Ba1 Rh1 (Pm-3m) has an ML-estimated C_11 that is 72 GPa. CaZn(CO3)2 has an ML-estimated C_11 that is 230 GPa.